Estimated by a model fitted to DFT

compound	theory	remark	work of interfacial separation [J/m^2]
RuAl(100) (Pm-3m) on top of MnF2(100) (P42/mnm)	estimated r²SCAN+rVV10	this method failed a lab check: work of separation	1.44
P-6m2 WC(10-10) on F-43m CdTe(100)	estimated r²SCAN+rVV10	this method failed a lab check: work of separation	0.64
CdSiAs2(101) (I-42d) on top of PdSe2(001) (Pbca)	estimated r²SCAN+rVV10	-	0.39
Cmcm YGe(111) on I41/amd SrCu2O2(100)	estimated r²SCAN+rVV10	this method failed a lab check: work of separation	1.39
MnGa(001) (P4/mmm) on top of FeNi3(111) (Pm-3m)	estimated r²SCAN+rVV10	-	4.34
FeAs2(001) (Pnnm) on top of MnO2(100) (P42/mnm)	estimated r²SCAN+rVV10	-	1.37
CuInSe2(101) (I-42d) on top of AgAlSe2(101) (I-42d)	estimated r²SCAN+rVV10	-	0.76
Al4C3(0001) (R-3m) on top of K2O(111) (Fm-3m)	estimated r²SCAN+rVV10	-	0.38
ThRh3(110) (Pm-3m) on top of CuAlO2(01-12) (R-3m)	estimated r²SCAN+rVV10	this method failed a lab check: work of separation	1.83
I4/mcm Ta5Si3(110) on I4/mmm VNi3(101)	estimated r²SCAN+rVV10	-	5.33
TaGe2(10-10) (P6222) on top of TaSb2(10-1) (C2/m)	estimated r²SCAN+rVV10	-	1.59
YB6(111) (Pm-3m) on top of Pt2Si3(0001) (P63/mmc)	estimated r²SCAN+rVV10	-	2.06
BaNbO3(110) (Pm-3m) on top of HfTe3(001) (P21/m)	estimated r²SCAN+rVV10	-	1.1
Bi(0001) (R-3m) on top of Ru(0001) (P63/mmc)	estimated r²SCAN+rVV10	-	1.6
MgAu(110) (Pm-3m) on top of HfSiO4(101) (I41/amd)	estimated r²SCAN+rVV10	this method failed a lab check: work of separation	1.76
PtCoO2(0001) (R-3m) on top of ZrS(001) (P4/nmm)	estimated r²SCAN+rVV10	-	3.35